Learned estimates of DFT results for possibly hypothetical materials (not calculations):

According to ML-r²SCAN, W4Ba3Cr (P4/mmm) has a wavelength of the reflectance dip of 496 nm. According to ML-r²SCAN, Ca₂Mg₃Pt₂Sn (Cm) has a wavelength of the reflectance dip of 473 nm. At the ML-r²SCAN+rVV10 level, CaLa₃P₄ (Cm) shows a wavelength of the reflectance dip of 512 nm. According to ML-r²SCAN, ZrIr₄P₂ (P4₂/mnm) has a wavelength of the reflectance dip of 601 nm. According to ML-r²SCAN+rVV10, ZrSb₅Se₆S₃ (C2/m) has a wavelength of the reflectance dip of 542 nm. According to ML-r²SCAN, NiGaSb (Amm2) has a wavelength of the reflectance dip of 507 nm. According to ML-r²SCAN+rVV10, Zr₃Ti₂Te₅O₅ (Imm2) has a wavelength of the reflectance dip of 514 nm. According to ML-r²SCAN, BaCaGa4In2 (R-3m) has a wavelength of the reflectance dip of 472 nm. At the ML-r²SCAN level, Hf₄Al₇Ge₆ (Im3̄m) shows a wavelength of the reflectance dip of 472 nm. According to ML-r²SCAN, HfCoPtGa (R3m) has a wavelength of the reflectance dip of 515 nm. According to ML-r²SCAN, Zr₂RhPd (Pmc2₁) has a wavelength of the reflectance dip of 479 nm. At the ML-r²SCAN level, Mg₃Zn₂PtIn₃ (P6̄2m) shows a wavelength of the reflectance dip of 564 nm. According to ML-r²SCAN, BaGa₃Si₈ (R3m) has a wavelength of the reflectance dip of 572 nm. According to ML-r²SCAN, Sc3RhAu2Sn3 (P-62m) has a wavelength of the reflectance dip of 470 nm. At the ML-r²SCAN level, Ca₂CoZnRh (P4/mmm) shows a wavelength of the reflectance dip of 508 nm. At the ML-r²SCAN level, Pt₃VS₄ (P4̄3m) shows a wavelength of the reflectance dip of 549 nm.